Q: What does ML-HSE06 + spin-orbit coupling give for the GaAs0.3125Sb0.6875/AlAs0.125Sb0.875 heterojunction, pseudomorphic on InP(001) (remark: this method failed a lab check)?
A: The electron barrier from the first layer into the second is 0.24 eV.

Task: estimate the ML-HSE06 + spin-orbit coupling result for the ZnTe/Hg0.4375Cd0.125Mg0.4375Se heterojunction, pseudomorphic on Al0.75Ga0.25Sb(110) (remark: this method failed a lab check).
Answer: electron barrier from the first layer into the second -1.40 eV

Q: What does ML-HSE06 + spin-orbit coupling give for the Si0.21875Ge0.78125/AlAs0.5P0.5 heterojunction, pseudomorphic on Si0.25Ge0.75(001) (remark: this method failed a lab check)?
A: The electron barrier from the first layer into the second is -0.32 eV.

Task: estimate the ML-HSE06 + spin-orbit coupling result for the Al0.25Ga0.75P/GaP0.5625Sb0.4375 heterojunction, pseudomorphic on GaAs(110) (remark: this method failed a lab check).
Answer: electron barrier from the first layer into the second 0.11 eV